ML estimates for known or invented materials (not first-principles results)

Formula	Space group	Case	Method	Remark	Result
Mn7In16Ni7SnO46	P2_1/c, No. 14	-	ML-r²SCAN+rVV10	-	hole effective mass 3.8 m0
rock-salt LiF(100)/tetragonal RbAgO(110) stack	-	-	ML-r²SCAN+rVV10 with HSE06 band edges	-	valence band offset (LiF relative to RbAgO) -4.38 eV
Ti4NbFePt7Au	R-3m, No. 166	-	ML-r2SCAN	-	shear modulus G 74 GPa
Ca2AcGaO5	Ima2	-	ML-r2SCAN	-	isotopically pure average lattice thermal conductivity at 300 K (r2SCAN, BTE) 2.36 W/m-K
SrIn2O4	Pnma, No. 62	In_i, under the most favorable growth conditions for the defect	ML-r²SCAN with HSE06 band edges	further charges may be stable	energy of defect formation with the Fermi level at the gap centre 2.40 eV
Hf3Si2/CdSe(0001) stack	-	-	ML-r2SCAN	-	γ_int -0.05 J m-2
crystalline BaWN2 electrode on ZrO2, with 2 interfacial O atoms per nm²	-	-	ML-r2SCAN	a learned potential made the glass	W_sep (unrelaxed) 2.90 J m-2
Zn0.4375Mg0.5625S0.0625Se0.9375–InGaAs (In content 18.75%) heterointerface, coherently strained to (001)-oriented In0.25Al0.75As	-	-	ML-HSE06 with spin–orbit coupling	this method failed a lab check	conduction band offset (In0.1875Ga0.8125As relative to Zn0.4375Mg0.5625S0.0625Se0.9375) -0.60 eV
Zn2ZrF8	I222, No. 23	(013)-oriented surface, from the bulk band edges	ML-HSE06	-	VBM depth below vacuum 10.90 eV
ScZrSe3	P-6c2	-	ML-r2SCAN	-	electron-phonon resistivity at 300 K 84 μΩ cm
cubic MgTe2(100)/cubic Si(111) stack, fit 3	-	-	ML-r²SCAN+rVV10 with HSE06 band edges	-	valence band offset (MgTe2 relative to Si) -0.40 eV
Na(110) on SiO2(111) (α-cristobalite structure)	-	-	ML-r²SCAN+rVV10 with HSE06 band edges	-	n-type SBH 2.76 eV
Ca3SiO	Imma, No. 74	V_Ca	ML-HSE06	further charges may be stable	(0/-1) defect level above the top of the valence band 0.00 eV
In0.125Al0.8125Ga0.0625As–AlAs heterointerface, coherently strained to (110)-oriented InP	-	-	ML-HSE06 with spin–orbit coupling	this method failed a lab check	conduction band offset (AlAs relative to In0.125Al0.8125Ga0.0625As) -0.04 eV
C16H12N6Pd	P2_1/c, No. 14	-	ML-r²SCAN+rVV10	-	shear modulus G 5.6 GPa
non-crystalline Ge25Sb8Te39Se28	-	-	ML-r²SCAN+rVV10	a learned potential made the glass	elastic modulus 19.2 GPa
Y4Al3Sn	Imm2	-	ML-r2SCAN	-	unscreened plasma frequency 2.63 eV
NbPdSn	Fdd2, No. 43	-	ML-r²SCAN+rVV10	-	bulk modulus 162 GPa
LiCu2Zn2	I4/mmm, No. 139	-	ML-r2SCAN	-	E_form -0.10 eV/atom
RbLu2CuNi2S8	P2/m, No. 10	-	ML-r2SCAN	-	unscreened plasma frequency 1.66 eV
AgCuFeCrO4	Pmm2, No. 25	-	ML-r²SCANh	-	static dielectric constant 11.5
Ag alloyed with H (T = 850 K)	-	-	ML-r2SCAN	-	ΔG_seg at grain boundaries 0.01 eV
Tl2ZnTe2	Ibam, No. 72	-	ML-G0W0 with spin-orbit coupling	-	predicted energy gap 1.19 eV
PdSn4/AlP(110) stack	-	-	ML-r2SCAN	-	γ_int 0.87 J m-2
Li3WN3	R3m, No. 160	-	ML-r2SCAN	-	r2SCAN electronic dielectric constant 5.41
BeGa2GeAs4	P-42m, No. 111	-	ML-r2SCAN	-	E_form -0.32 eV/atom
Li5CoCl8	Cmmm, No. 65	(131)-oriented surface, from the bulk band edges	ML-HSE06	-	VBM depth below vacuum 8.23 eV
ML phosphorene supported on 1T-TaSe2	-	-	ML-r²SCAN+rVV10 with HSE06 band edges	this method failed a lab check	n-type SBH 1.11 eV
amorphous Sn82Zn12Sb6 oxide	-	-	ML-r²SCAN+rVV10	a learned potential made the glass	energy of formation ΔEf -1.71 eV/atom
C7H12Cl3NO4S	P-1, No. 2	-	ML-r²SCAN+rVV10	-	hole effective mass 13.1 m0
Mn3Cu12Ir3PbSe2	P3m1	-	ML-HSE06	-	predicted energy gap 0.00 eV
P4/nmm LaCuOS(102) on P63/mmc MoTe2(0001)	-	-	ML-r²SCAN+rVV10 with HSE06 band edges	-	valence band offset (LaCuOS relative to MoTe2) 0.36 eV